Surrogate-model predictions

formula & space group & case & functional & reaction energy gain for Li_i(+1) + Mn_i(+1) → Li_i–Mn_i(+2) [eV] \\
\hline
HfO2 & Pca21 & Li_i-Mn_i pair & estimated HSE06 & 0.03 \\